| compound | symmetry | functional | remark | predicted band gap Eg [eV] |
|---|---|---|---|---|
| CaCuAsO4 | Imma, no. 74 | ML-r2SCAN | - | 1.05 |
| Ca3Cu7Zn2 | R-3m, no. 166 | ML-r2SCAN | - | 0.00 |
| LiTa3S4 | P6_3/mmc, no. 194 | ML-r2SCAN | - | 0.00 |
| CaMgNi3Be | C2/m | ML-r²SCAN+rVV10 | - | 0.00 |
| CaLa2Y2GaTe2O8 | P1, no. 1 | ML-r²SCAN+rVV10 | - | 0.13 |
| MgPd3As | C2/m, no. 12 | ML-r2SCAN | - | 0.00 |
| Zr3Ni2PdIn2Al | Amm2 | ML-r2SCAN | - | 0.00 |
| Zn5CuBClO9 | P-1, no. 2 | ML-r2SCAN | - | 0.92 |
| La9Mn2Be17Nb6Ag9 | I4mm, no. 107 | ML-r2SCAN | - | 0.00 |
| ScRhAl2 | P4_2/mmc, no. 131 | ML-r2SCAN | - | 0.00 |
| BaYCuO3 | P21/c | ML-r2SCAN | - | 2.67 |
| BeKCl2 | P-4m2, no. 115 | ML-r2SCAN | - | 2.67 |
| SmAu2Sc2 | I4/mmm, no. 139 | ML-r2SCAN | 4f levels left out | 0.00 |
| La3HfAs4 | Cmmm, no. 65 | ML-r²SCAN+rVV10 | - | 0.00 |
| Y6Al3In22Fe6Ru3 | R-3m, no. 166 | ML-r2SCAN | - | 0.00 |
| PbIn2Br2Cl2 | C2/m, no. 12 | ML-r²SCAN+rVV10 | - | 2.08 |
| K6Ce2Y6PaTe18 | R-3m | ML-r²SCAN+rVV10 | - | 0.47 |
| Na2TcH9 | P-62m, no. 189 | ML-r2SCAN | - | 5.01 |
| Ni5Ag2Au3F30 | P-1, no. 2 | ML-r²SCAN+U | - | 0.23 |
| NdCoInN5 | C2/c, no. 15 | ML-r²SCAN+U | 4f levels left out | 0.30 |
| cobalt dititanate | Cm, no. 8 | ML-r²SCANh | - | 2.44 |
| CaPtSe3 | C2/m, no. 12 | ML-r2SCAN | - | 0.59 |
| Mn2Ni5Rh13 | R3, no. 146 | ML-r2SCAN | - | 0.00 |
| Hg2Fe3Zn | P6_3/mmc, no. 194 | ML-r2SCAN | - | 0.00 |